Estimates for ideal, clean interfaces

Formula	Theory	Remark	W_sep [J/m^2]
Fm-3m K₂O(111) on top of P312 SrGeTeO₆(11-22)	ML-r2SCAN+rVV10	-	0.78
Fm-3m TaN(100) on P-43m Cu3TaSe4(110)	ML-r2SCAN+rVV10	this method failed a lab check: work of separation	0.94
C2/m TaSb₂(001) on top of C2/c LaNbO₄(22-1)	ML-r2SCAN+rVV10	this method failed a lab check: work of separation	1.75
Pm-3m LaSn₃(111) on top of Pm-3m YPd₃(111)	ML-r2SCAN+rVV10	-	2.29
P2₁3 PdGa(111) on top of P-31m InSiTe₃(0001)	ML-r2SCAN+rVV10	this method failed a lab check: work of separation	1.33
I4/mmm In(101) on top of I4/mmm Na₂HgO₂(001)	ML-r2SCAN+rVV10	this method failed a lab check: work of separation	0.45
Pnma ZrGe(001) on top of P4/mbm YB₄(100)	ML-r2SCAN+rVV10	-	2.88
Ce(001) on Ta-ended TaN(10−12) (tungsten carbide structure)	ML-r2SCAN+rVV10	this method has passed no lab check, and failed one on pairs that react	3.09
Cmcm CaSO₄(100) on top of P6₃mc CdBr₂(0001) [4H polytype]	ML-r2SCAN+rVV10	-	0.18
Pnnm CaCl₂(110) on top of Pm-3m BaZrO₃(110)	ML-r2SCAN+rVV10	-	1.1
Sn(100) on OsO2(110) (rutile structure)	ML-r2SCAN+rVV10	this method has passed no lab check, and failed one on pairs that react	1.79
P6₃/mmc Hf(10-11) on top of I4/mmm La₂BiO₂(101)	ML-r2SCAN+rVV10	-	2.34